# Values estimated by a neural network for materials that may not exist (not first-principles results)

AuAsSe (Pca21) by ML-r2SCAN+D4 → modulus of rigidity (G) 18.6 GPa
SrCaMgIn3Si3P (Pm) by ML-r2SCAN meta-GGA → modulus of rigidity (G) 34.1 GPa